Properties predicted by machine learning for possibly hypothetical materials

According to ML-r²SCAN with HSE06's shift, Ge–Sb–Te–S glass (31 at.% Ge, 35 at.% Sb, 15 at.% Te and 19 at.% S) (remark: a learned potential made the glass; this method failed a lab check) has an estimated optical band gap (Tauc) of 0.35 eV.

At the ML-HSE06 level, Sb on S's site in Sb3AsS6 (Pmn21) (remark: further charges may be stable) shows a (0/1-) defect level above the top of the valence band of 0.83 eV.